Si/Si0.75Ge0.25 on Si0.25Ge0.75(001) was studied in ML-HSE06 + SOC (remark: this method failed a lab check), where its conduction band offset ΔE_c (positive if lower in the first layer) equals 0.20 eV. melt-quenched amorphous Si0.71Ti0.23B0.06O1.384N0.39 was studied in ML-r2SCAN+rVV10 (remark: a learned potential made the glass), where its ΔE_f equals -2.52 eV per atom. hexagonal intermetallic YRu3 [#194] was studied in ML-r²SCAN, where its formation energy from the elements equals -0.11 eV per atom. Within ML-r²SCAN, a (001)-oriented surface of orthorhombic RaTi2O5 (radium titanium oxide) [#62] (from the bulk band edges) is found to have an ionization potential (IP) of 6.10 eV. tetragonal SrCaO2 (strontium calcium oxide) [#122] was studied in ML-HSE06, where its optical permittivity ε_opt equals 2.97. melt-quenched amorphous 41.8Ga2O3·58.2BaO was studied in ML-r²SCAN (remark: a learned potential made the glass), where its static relative permittivity equals 12.8. Within ML-HSE06, the point defect H_i in trigonal In2O6Te [#150] (remark: further charges may be stable) is found to have a trap level E_t − E_v (0/+) of 3.08 eV. Within ML-PBEsol + SOC, monoclinic La4Cu2N (lanthanum copper nitride) [#12] is found to have an electron-phonon resistivity at 300 K of 125 μΩ cm.